Surrogate-model predictions for real and hypothetical materials (not calculations)

tetragonal Ba4As2O (001) covered by cubic HoMg (111), fit 3
functional: ML-r2SCAN+rVV10 with HSE06 band edges
remark: this method failed a lab check; 4f levels left out
electron barrier: -0.15 eV

cubic TiPtSn (110) covered by cubic Ag (100)
functional: ML-r2SCAN+rVV10 with HSE06 band edges
remark: this method failed a lab check
electron barrier: 0.79 eV

tetragonal AgIn5Se8 (001) covered by cubic ScPt3 (100)
functional: ML-r2SCAN+rVV10 with HSE06 band edges
remark: this method failed a lab check
electron barrier: 0.46 eV

tetragonal CuInS2 (101) covered by tetragonal Nb5Te4 (100)
functional: ML-r2SCAN+rVV10 with HSE06 band edges
remark: this method failed a lab check
electron barrier: 0.21 eV

monoclinic HfZrO4 (102) [ferroelectric hafnia (210)] covered by cubic Al (111)
functional: ML-r2SCAN+rVV10 with HSE06 band edges
remark: this method failed a lab check
electron barrier: 1.37 eV

PtWO4 (010) [Pnna] covered by cubic HoTl (100)
functional: ML-r2SCAN+rVV10 with HSE06 band edges
remark: this method failed a lab check; 4f levels left out
electron barrier: 0.31 eV

P6/mmm ZrB2(10-11) on F-43m AlP(100)
functional: ML-r2SCAN+rVV10 with HSE06 band edges
remark: this method failed a lab check
electron barrier: 0.86 eV

cubic SrS (100) covered by trigonal Co2AlSi2 (11-20)
functional: ML-r2SCAN+rVV10 with HSE06 band edges
remark: this method failed a lab check
electron barrier: 1.27 eV

trigonal La2O2S (0001) covered by cubic PtIn2 (111)
functional: ML-r2SCAN+rVV10 with HSE06 band edges
remark: this method failed a lab check
electron barrier: 1.52 eV

Fm-3m AcH2(110) on Pnna SnWO4(010)
functional: ML-r2SCAN+rVV10 with HSE06 band edges
remark: this method failed a lab check
electron barrier: -0.04 eV

orthorhombic Ba5Sb4 (100) covered by W (110) [Im-3m]
functional: ML-r2SCAN+rVV10 with HSE06 band edges
remark: this method failed a lab check
electron barrier: 0.26 eV

orthorhombic GeF2 (101) covered by hexagonal Ti3AlC2 (0001)
functional: ML-r2SCAN+rVV10 with HSE06 band edges
remark: this method failed a lab check
electron barrier: 2.22 eV